Values estimated by a neural network for materials that may not exist

ML-r²SCAN run on Pd5TeGa [P4/mmm] finished: states at Fermi level with spin-orbit coupling = 0.455 per eV per atom